Estimates, from a fitted model

For each compound: ML-estimated H_V [GPa]; ML-estimated bulk modulus [GPa]; ML-estimated Debye temperature [K]; ML-estimated volume per atom [Å³]; ML-estimated shear modulus [GPa]
Ga₄SnTe₃: 1.95 40.0 206 28.3 22.4
LuV₂Si₂: 7.8 129 403 15.92 78
Y0.01Be2.99Sb2: 2.46 66 327 17.29 33.7
FeRhNiCu: 2.23 177 366 12.30 69
MgTiB₂C₃: 14.2 166 769 9.43 112
Sm₀.₂Nd₀.₈B₆: 24.1 169 675 10.08 105
Y₀.₆Tm₀.₄: 0.53 43.1 207 31.7 26.0
W₂Mn₂C₃: 15.6 286 485 10.09 150